Estimates for ideal, clean interfaces

## CaMg$_{2}$As$_{2}$(10$\bar{1}$1) (P$\bar{3}$m1) on LaAsTe(001) (Pnma)
estimated r2SCAN+rVV10 results
work of separation: 0.9 J/m²

## Mo$_{3}$Te$_{4}$(01$\bar{1}$2) (R$\bar{3}$) on WN(0001) (P$\bar{6}$m2)
estimated r2SCAN+rVV10 results
work of separation: 1.7 J/m²